Estimated by a model fitted to DFT

Task: estimate the surrogate r2SCAN+rVV10 result for Pb3O4 (100) (Pbam) grown on HfO2 (10-1) (P21/c).
Answer: W_sep 1 J m-2

Task: estimate the surrogate r2SCAN+rVV10 result for AlF3 (10-14) (R-3c) grown on Sr3SiO (100) (Pnma).
Answer: W_sep 0.8 J m-2

Task: estimate the surrogate r2SCAN+rVV10 result for MoP (0001) (P-6m2) grown on Zn2V2O7 (021) (C2/m) (remark: this method failed a lab check: work of separation).
Answer: W_sep 2.5 J m-2

Task: estimate the surrogate r2SCAN+rVV10 result for R-3 Mo3Te4(10-11) on Fm-3m HfC(100).
Answer: W_sep 0.7 J m-2

Task: estimate the surrogate r2SCAN+rVV10 result for a Be (0001) coating on CaWO4 (001) (scheelite structure) (remark: this method failed a lab check: a work of adhesion's change between two substrates).
Answer: W_sep 0.5 J m-2

Q: What does surrogate r2SCAN+rVV10 give for P213 RhSi(110) on Fm-3m PbF2(110) (remark: this method failed a lab check: work of separation)?
A: The W_sep is 0.6 J m-2.

Task: estimate the surrogate r2SCAN+rVV10 result for Pa-3 PdAs2(100) on Fm-3m SrSe(100) (remark: this method failed a lab check: work of separation).
Answer: W_sep 0.6 J m-2

Task: estimate the surrogate r2SCAN+rVV10 result for TiGe2 (001) (Fddd) grown on SrPd2 (111) (Fd-3m).
Answer: W_sep 2.1 J m-2

Q: What does surrogate r2SCAN+rVV10 give for Co (100) (Fm-3m) grown on PbO (100) (Pbcm) (remark: this method failed a lab check: work of separation)?
A: The W_sep is 0.9 J m-2.

Task: estimate the surrogate r2SCAN+rVV10 result for Pr2O2Se (0001) (P-3m1) grown on Na2S (111) (Fm-3m).
Answer: W_sep 0.4 J m-2

Q: What does surrogate r2SCAN+rVV10 give for Pnma CoB(001) on Fddd TiGe2(010)?
A: The W_sep is 3.3 J m-2.

Task: estimate the surrogate r2SCAN+rVV10 result for TbMg (110) (Pm-3m) grown on AlN (11-20) (P63mc) (remark: this method failed a lab check: work of separation).
Answer: W_sep 1.9 J m-2

Q: What does surrogate r2SCAN+rVV10 give for WB (001) (I41/amd) grown on TiO2 (100) (P42/mnm) (remark: this method failed a lab check: work of separation)?
A: The W_sep is 1.1 J m-2.

Task: estimate the surrogate r2SCAN+rVV10 result for In (110) (I4/mmm) grown on TaN (11-20) (P-62m).
Answer: W_sep 1.1 J m-2

Task: estimate the surrogate r2SCAN+rVV10 result for an Ag (111) coating on SrF2 (111) (fluorite structure) (remark: this method failed a lab check: a work of adhesion's change between two substrates).
Answer: W_sep 0.4 J m-2

Q: What does surrogate r2SCAN+rVV10 give for a Pt (111) coating on Bi2O3 (010) (bismite structure) (remark: this method failed a lab check: a work of adhesion's change between two substrates)?
A: The W_sep is 1 J m-2.

Q: What does surrogate r2SCAN+rVV10 give for Ti3Al (10-10) (P63/mmc) grown on PtF4 (110) (Fdd2) (remark: this method failed a lab check: work of separation)?
A: The W_sep is 7 J m-2.

Task: estimate the surrogate r2SCAN+rVV10 result for Ti2AlN (10-10) (P63/mmc) grown on CoPt (001) (P4/mmm).
Answer: W_sep 3.1 J m-2

Q: What does surrogate r2SCAN+rVV10 give for V3Si (100) (Pm-3n) grown on ThSe (100) (Fm-3m)?
A: The W_sep is 2.1 J m-2.

Task: estimate the surrogate r2SCAN+rVV10 result for a Hf (0001) coating on SiC (110) (zinc blende structure) (remark: this method failed its lab check).
Answer: W_sep 4.1 J m-2

Q: What does surrogate r2SCAN+rVV10 give for Pmmn Ag3Sn(001) on R-3m Sb(0001)?
A: The W_sep is 0.6 J m-2.

Q: What does surrogate r2SCAN+rVV10 give for Pb3O4 (110) (Pbam) grown on BeO (10-10) (P63mc)?
A: The W_sep is 0.5 J m-2.

Q: What does surrogate r2SCAN+rVV10 give for TiSi2 (010) (Cmcm) grown on Cu2GeS3 (010) (Cc) (remark: this method failed a lab check: work of separation)?
A: The W_sep is 2.1 J m-2.

Task: estimate the surrogate r2SCAN+rVV10 result for CoGa (110) (Pm-3m) grown on Ca2SnO4 (101) (Pbam) (remark: this method failed a lab check: work of separation).
Answer: W_sep 1.1 J m-2